ML estimates for known or invented materials

We ran ML-r2SCAN+U and HSE06 on C-type FeP₃O₉ and found that its static dielectric constant is 7.0. When ordered Cd₀.₅Zn₀.₅Sb₂ [C2] is calculated with ML-HSEsol, the static dielectric constant is 17.5. When SrCu₂SiSe₄ [P2₁2₁2] is calculated with ML-DFT-r2SCAN, the static dielectric constant is 11.8. When NaRuO₂ [P6₃/mmc] is calculated with ML-DFT-HSE06, the static dielectric constant is 11.6. We ran ML-r2SCAN and r2SCAN+rVV10 on CuInZrS₃ [Pnma] and found that its static dielectric constant is 41.4. When ordered Bi₄Ge₂.₅Si₀.₅O₁₂ [I-4] is calculated with ML-DFT-r2SCAN, the static dielectric constant is 29.9. We ran ML-PBEsol+U on pyrochlore Dy₂Sn₂O₇ and found that its static dielectric constant is 18.8. When Co₃SiS₂F₆ [C2] is calculated with ML-r2SCAN+U and HSE06, the static dielectric constant is 7.4.